formula	symmetry	system	method	remark	result
monolayer WS2 contacted by Ag(100)	-	-	ML-r2SCAN+rVV10	-	Wad (unrelaxed) 0.68 J/m2
(ZrO2)0.675(Al2O3)0.192(Ta2O5)0.132 glass	-	-	ML-r2SCAN with HSE06's shift	a learned potential made the glass; this method failed a lab check	estimated Eg (Tauc) 5.00 eV
monoclinic La3Mg2Ag4	C2/m	-	ML-r²SCAN	-	K0 50.5 GPa
(In2O3)0.623(Nb2O5)0.16(Al2O3)0.104(ZnO)0.113 glass	-	-	ML-r2SCAN+rVV10	a learned potential made the glass	Young's modulus 105 GPa
Al0.89Si0.11O1.074N0.321 glass	-	-	ML-r2SCAN+rVV10	a learned potential made the glass	density 3.09 g/cm3
monoclinic Y2Ir2Sn	C2/c	(100) surface plane	ML-PBEsol	-	specific surface energy 1.35 J/m2
orthorhombic ordered Ge0.1875Si0.8125	C222_1	-	ML-r²SCAN	-	E_form 0.01 eV per atom
HfSi on α-Ga2O3(11-20)	-	-	ML-r²SCAN	-	γ_int -3.08 J/m2